Approximate values from a learned model for real and hypothetical materials:

According to ML-r2SCAN+rVV10, cubic RbF (100) on top of tetragonal SrTiN$_{2}$ (001) (remark: this method failed a lab check) has a work per unit area to separate the interface into two free surfaces of 0.6 J/m^2.

According to ML-r2SCAN+rVV10, matlockite-type BaHCl (001) on top of anosovite-type Ta$_{3}$N$_{5}$ (110) (remark: this method failed a lab check) has a work per unit area to separate the interface into two free surfaces of 0.5 J/m^2.

At the ML-r2SCAN+rVV10 level, tetragonal FePt (100) on top of cubic LaSb (100) (remark: this method failed a lab check) shows a work per unit area to separate the interface into two free surfaces of 2.5 J/m^2.

According to ML-r2SCAN+rVV10, orthorhombic Sn$_{2}$S$_{3}$ (001) on top of orthorhombic FeB (001) (remark: this method failed a lab check) has a work per unit area to separate the interface into two free surfaces of 1.2 J/m^2.

At the ML-r2SCAN+rVV10 level, CrVO4-type InVO$_{4}$ (010) on top of SiC (110) [F$\bar{4}$3m] (remark: this method failed a lab check) shows a work per unit area to separate the interface into two free surfaces of 2.4 J/m^2.

At the ML-r2SCAN+rVV10 level, tetragonal FePt (001) on top of rhombohedral RbLuS$_{2}$ (10$\bar{1}$4) (remark: this method failed a lab check) shows a work per unit area to separate the interface into two free surfaces of 1.2 J/m^2.

According to ML-r2SCAN+rVV10, tetragonal SmSF (001) on top of cubic Ge (110), coincidence cell 2 (remark: this method failed a lab check) has a work per unit area to separate the interface into two free surfaces of 0.8 J/m^2.

According to ML-r2SCAN+rVV10, face-centered cubic Pt (100) on top of cubic Cs$_{2}$SnCl$_{6}$ (110) (remark: this method failed a lab check) has a work per unit area to separate the interface into two free surfaces of 0.6 J/m^2.

At the ML-r2SCAN+rVV10 level, tetragonal Ba$_{4}$Sb$_{2}$O (001) on top of body-centered cubic K (110) (remark: this method failed a lab check) shows a work per unit area to separate the interface into two free surfaces of 0.4 J/m^2.

At the ML-r2SCAN+rVV10 level, rhombohedral BaNiF$_{6}$ (11$\bar{2}$0) on top of cubic YZn (100) (remark: this method failed a lab check) shows a work per unit area to separate the interface into two free surfaces of 5.0 J/m^2.

At the ML-r2SCAN+rVV10 level, P63/mmc LiO(10-10) on F-43m InP(111)A, fit 4 (remark: this method failed a lab check) shows a work per unit area to separate the interface into two free surfaces of 0.7 J/m^2.

According to ML-r2SCAN+rVV10, tetragonal WSi$_{2}$ (001) on top of cubic GaP (100) (remark: this method failed a lab check) has a work per unit area to separate the interface into two free surfaces of 2.3 J/m^2.

At the ML-r2SCAN+rVV10 level, cubic YZn (100) on top of cubic ZnS (110) (remark: this method failed a lab check) shows a work per unit area to separate the interface into two free surfaces of 2.1 J/m^2.

According to ML-r2SCAN+rVV10, rhombohedral CdCl$_{2}$ (0001) on top of cubic K$_{2}$Pt (111) (remark: this method failed a lab check) has a work per unit area to separate the interface into two free surfaces of 0.2 J/m^2.

At the ML-r2SCAN+rVV10 level, ε-GaSe (0001) on top of monoclinic TaS$_{3}$ (10$\bar{1}$) (remark: this method failed a lab check) shows a work per unit area to separate the interface into two free surfaces of 0.2 J/m^2.

At the ML-r2SCAN+rVV10 level, cubic CdS (110) on top of tetragonal BaZrN$_{2}$ (001) (remark: this method failed a lab check) shows a work per unit area to separate the interface into two free surfaces of 0.8 J/m^2.

According to ML-r2SCAN+rVV10, body-centered cubic Ta (100) on top of tetragonal Mo$_{2}$N (001) (remark: this method failed a lab check) has a work per unit area to separate the interface into two free surfaces of 4.9 J/m^2.

At the ML-r2SCAN+rVV10 level, cubic CeO$_{2}$ (111) on top of triclinic Te$_{3}$SeO$_{8}$ (001) (remark: this method failed a lab check) shows a work per unit area to separate the interface into two free surfaces of 0.5 J/m^2.

According to ML-r2SCAN+rVV10, CaF2-type NiSi$_{2}$ (110) on top of rhombohedral RbErS$_{2}$ (10$\bar{1}$4) (remark: this method failed a lab check) has a work per unit area to separate the interface into two free surfaces of 0.6 J/m^2.

According to ML-r2SCAN+rVV10, tetragonal Fe$_{2}$B (001) on top of rhombohedral KLuS$_{2}$ (10$\bar{1}$4) (remark: this method failed a lab check) has a work per unit area to separate the interface into two free surfaces of 1.2 J/m^2.

According to ML-r2SCAN+rVV10, tetragonal MgF$_{2}$ (100) on top of hexagonal CrSb (10$\bar{1}$0) (remark: this method failed a lab check) has a work per unit area to separate the interface into two free surfaces of 0.4 J/m^2.

According to ML-r2SCAN+rVV10, body-centered cubic W (110) on top of C11b TaNi$_{2}$ (001), coincidence cell 2 (remark: this method failed a lab check) has a work per unit area to separate the interface into two free surfaces of 5.5 J/m^2.

At the ML-r2SCAN+rVV10 level, monoclinic GaTe (20$\bar{1}$) on top of orthorhombic PbBi$_{2}$S$_{4}$ (001) (remark: this method failed a lab check) shows a work per unit area to separate the interface into two free surfaces of 0.3 J/m^2.

According to ML-r2SCAN+rVV10, rhombohedral KLaO$_{2}$ (10$\bar{1}$4) on top of monoclinic MoO$_{2}$ (010) (remark: this method failed a lab check) has a work per unit area to separate the interface into two free surfaces of 0.6 J/m^2.